1. amorphous Fe0.46Si0.24N0.17P0.13: ML-DFT-r2SCAN (remark: a learned potential made the glass) mass density 5.68 g/cm3
2. amorphous Mo0.85P0.1Co0.05: ML-DFT-r2SCAN (remark: a learned potential made the glass) mass density 9.50 g/cm3
3. amorphous indium zinc gallium oxide (Zn/(In+Zn+Ga) = 0.28, Ga/(In+Zn+Ga) = 0.06): ML-r2SCAN+rVV10 (remark: a learned potential made the glass) mass density 6.53 g/cm3
4. amorphous Ta0.77B0.13Mg0.1: ML-DFT-r2SCAN (remark: a learned potential made the glass) mass density 14.05 g/cm3
5. amorphous Ag8Te79S13: ML-r2SCAN+rVV10 (remark: a learned potential made the glass) mass density 5.75 g/cm3
6. amorphous Si46Al42B12 oxide: ML-r2SCAN+rVV10 (remark: a learned potential made the glass) mass density 2.45 g/cm3
7. amorphous Hf0.95Mg0.05Ox: ML-r2SCAN+rVV10 (remark: a learned potential made the glass) mass density 9.34 g/cm3
8. amorphous Ti0.57La0.22Al0.21O1.78: ML-r2SCAN+rVV10 (remark: a learned potential made the glass) mass density 4.47 g/cm3
9. amorphous Ge0.47Se0.22Ga0.2Te0.11: ML-r2SCAN+rVV10 (remark: a learned potential made the glass) mass density 5.15 g/cm3
10. amorphous W0.47Al0.31Sc0.22O2.21: ML-r2SCAN+rVV10 (remark: a learned potential made the glass) mass density 4.98 g/cm3
11. amorphous Mg0.5Zn0.27Sn0.23O1.23: ML-r2SCAN+rVV10 (remark: a learned potential made the glass) mass density 4.83 g/cm3
12. amorphous Si0.45Te0.32Se0.23: ML-r2SCAN+rVV10 (remark: a learned potential made the glass) mass density 3.78 g/cm3
13. amorphous germanium silicon oxynitride (Ge0.69Si0.31O0.8N0.8): ML-r2SCAN+rVV10 (remark: a learned potential made the glass) mass density 4.03 g/cm3
14. amorphous Te0.48As0.27Si0.25: ML-r2SCAN+rVV10 (remark: a learned potential made the glass) mass density 4.57 g/cm3
15. amorphous Al55B45 oxide: ML-r2SCAN+rVV10 (remark: a learned potential made the glass) mass density 2.61 g/cm3
16. amorphous Te0.49Si0.34Y0.09Zn0.08O1.88: ML-r2SCAN+rVV10 (remark: a learned potential made the glass) mass density 4.51 g/cm3